ML estimates for materials that may not exist:

ML-r2SCAN predicts that crystalline IrC on amorphous Al2O3 (remark: a learned potential made the glass) has an ideal work of separation with unrelaxed surfaces of 1.48 J m⁻². ML-r2SCAN gives Ba3Re/a-ZrO2 (remark: a learned potential made the glass) an ideal work of separation with unrelaxed surfaces of 2.85 J m⁻². ML-r2SCAN predicts that crystalline Ti3AlN4/a-HfO2, interfacial oxygen 4.5 nm⁻² (remark: a learned potential made the glass) has an ideal work of separation with unrelaxed surfaces of 5.17 J m⁻². ML-r2SCAN gives crystalline NbRe/a-SiO2 (remark: a learned potential made the glass) an ideal work of separation with unrelaxed surfaces of 2.26 J m⁻². ML-r2SCAN gives BeLa/a-HfSiO4 (remark: a learned potential made the glass) an ideal work of separation with unrelaxed surfaces of 2.51 J m⁻². ML-r2SCAN predicts that Ti3Au on amorphous HfSiO4 with 2 O/nm² between them (remark: a learned potential made the glass) has an ideal work of separation with unrelaxed surfaces of 2.44 J m⁻². ML-r2SCAN gives largely disordered Bi3Zr/a-ZrO2, interfacial oxygen 4.5 nm⁻² (remark: a learned potential made the glass) an ideal work of separation with unrelaxed surfaces of 3.27 J m⁻². ML-r2SCAN gives Mn3Mo on amorphous ZrO2 (remark: a learned potential made the glass) an ideal work of separation with unrelaxed surfaces of 2.94 J m⁻².